Estimates, from a fitted model

Under ambient conditions, GdZnAsS has an ML-estimated energy gap of 1.5 eV.
Bear in mind that Ag2S3 has an ML-estimated ionization potential of 6.7 eV.
OK so Mn<sub>3</sub>O has an ML-estimated modulus of rigidity of 73 GPa.
At room temperature, H6Ni6Se has an ML-estimated highest phonon frequency of 1026 cm⁻¹.
The material of interest, cubic La<sub>3</sub>Co<sub>4</sub>Sn<sub>11.6</sub>In<sub>1.4</sub> [Pm-3n, no. 223], has an ML-estimated cell parameter a of 6.16 Å.
Importantly, the ML-estimated thermal conductivity of LuCsO<sub>2</sub> is 0.0160 W/(cm K).
The ML-estimated elastic constant C11 associated with Ba<sub>4</sub>Sb<sub>2</sub>Se is 65 GPa.
AgNbNdF<sub>9</sub>'s room-temperature ML-estimated formation enthalpy is -3.13 eV/atom.
Input parameters for Cmme CaNiAsF: ML-estimated incompressibility = 80 GPa
props['Co<sub>4</sub>Al<sub>2</sub>YCl<sub>7</sub>O<sub>4</sub>']['ML-estimated mean atomic volume'] = '18.5 Å³ per atom'
"GdLi<sub>3</sub>F<sub>6</sub>","ML-estimated formation enthalpy","-3.6 eV/atom"
Using K2Nd2Er6S13? Its ML-estimated enthalpy of formation is -2.23 eV atom⁻¹.
Nd4Y2O9 -> ML-estimated mean atomic volume: 16.19 Å³
As for CeCuSeO, its ML-estimated highest phonon frequency is 394 cm⁻¹.
The ML-estimated bandgap of Li<sub>0.8</sub>TiCu<sub>3</sub>S<sub>4</sub>N<sub>0.2</sub> is 1.66 eV (room temperature).
Under ambient conditions, FeCsO<sub>2</sub> has an ML-estimated linear thermal expansion coefficient of 11 10⁻⁶/K.